Estimated by a model fitted to DFT

cubic Nb3Al2C (110) covered by cubic TiC (100) / estimated r2SCAN+rVV10 / work of separation W_sep: 3.2 J m-2
cubic RbBr (100) covered by cubic YMg (100) / estimated r2SCAN+rVV10 (remark: this method failed a lab check: work of separation) / work of separation W_sep: 0.32 J m-2
P63/mmc ZrNi3(10-10) on P63/mmc Co(10-10) / estimated r2SCAN+rVV10 / work of separation W_sep: 4.12 J m-2
Zn (0001)/scheelite-type HfGeO4 (001) interface / estimated r2SCAN+rVV10 (remark: this method failed a lab check: a work of adhesion's change between two substrates) / work of separation W_sep: 0.38 J m-2
Pm-3n Mo3Si(111) on Pmc21 AlGaN2(110) [wurtzite (10-10)] / estimated r2SCAN+rVV10 (remark: this method failed a lab check: work of separation) / work of separation W_sep: 2.57 J m-2
cubic ZnFe2O4 (111) covered by L21 Co2FeAl (111) / estimated r2SCAN+rVV10 (remark: this method failed a lab check: work of separation) / work of separation W_sep: 1.49 J m-2
zinc-blende ZnTe (110) covered by cubic SrTl (100) / estimated r2SCAN+rVV10 (remark: this method failed a lab check: work of separation) / work of separation W_sep: 1.06 J m-2
monoclinic ScAl3N4 (010) [wurtzite (11-20)] covered by orthorhombic ZnGeN2 (010) / estimated r2SCAN+rVV10 / work of separation W_sep: 4.29 J m-2
cubic InSb (111)A covered by hexagonal ZrB2 (0001) / estimated r2SCAN+rVV10 (remark: this method failed a lab check: work of separation) / work of separation W_sep: 2.7 J m-2
C49 ZrSi2 (010) covered by rhombohedral SrSn2As2 (0001) / estimated r2SCAN+rVV10 / work of separation W_sep: 1.49 J m-2
tetragonal Si3Ge (112) [diamond structure (110)] covered by rhombohedral MgTiO3 (01-12) / estimated r2SCAN+rVV10 / work of separation W_sep: 1.42 J m-2
P-43m Cu3TaS4(100) on P-43m Cu3VSe4(100) / estimated r2SCAN+rVV10 / work of separation W_sep: 1.25 J m-2
monoclinic HfSe3 (001) covered by orthorhombic BaNb2O6 (010) / estimated r2SCAN+rVV10 / work of separation W_sep: 0.27 J m-2
rock-salt NdN (100) covered by rock-salt ThSe (100) / estimated r2SCAN+rVV10 (remark: this method failed a lab check: work of separation) / work of separation W_sep: 0.94 J m-2
cubic MgTe2 (100) covered by cubic C (100) / estimated r2SCAN+rVV10 / work of separation W_sep: 1.34 J m-2
P42/mnm V8N(100) on Fm-3m Au(110) / estimated r2SCAN+rVV10 / work of separation W_sep: 3.87 J m-2
cubic YMg (100) covered by cubic CoSi2 (110) / estimated r2SCAN+rVV10 / work of separation W_sep: 3.3 J m-2
cubic AgCl (100) covered by orthorhombic Ni2Ge (001) / estimated r2SCAN+rVV10 (remark: this method failed a lab check: work of separation) / work of separation W_sep: 1.7 J m-2
C15 YPt2 (110) covered by fcc Cu (111) / estimated r2SCAN+rVV10 / work of separation W_sep: 3.1 J m-2
P63/mmc Lu(10-11) on C2/c LaNbO4(110) / estimated r2SCAN+rVV10 (remark: this method failed a lab check: work of separation) / work of separation W_sep: 1.85 J m-2
rhombohedral NaScO2 (10-14) covered by monoclinic TaON (100) / estimated r2SCAN+rVV10 / work of separation W_sep: 0.6 J m-2
cubic PtSn2 (110) covered by rutile IrO2 (110) / estimated r2SCAN+rVV10 / work of separation W_sep: 1.95 J m-2
trigonal SiTe2 (01-11) covered by fcc Pt (100) / estimated r2SCAN+rVV10 / work of separation W_sep: 2.92 J m-2
wurtz-stannite Cu2ZnSiS4 (010) covered by hexagonal WB2 (10-12) / estimated r2SCAN+rVV10 (remark: this method failed a lab check: work of separation) / work of separation W_sep: 1.25 J m-2